Estimates, from a fitted model

The reference value for the ML-estimated energy gap of C0.95N0.05 is 2.02 electronvolts.
The reference value for the ML-estimated energy gap of Fe2Se2O is 0.93 electronvolts.
The reference value for the ML-estimated volume per atom of BiFeInHS5 is 21.2 Å³/atom.
The reference value for the ML-estimated energy gap of V2Sb2PbO11 is 1.70 electronvolts.